α-Ga<sub>2</sub>O<sub>3</sub>(0001)–Be interface by ML-r2SCAN -> γ<sub>int</sub> -4.29 J m⁻²
α-Ga<sub>2</sub>O<sub>3</sub>(0001)–NbCr<sub>2</sub> interface by ML-r2SCAN -> γ<sub>int</sub> -1.66 J m⁻²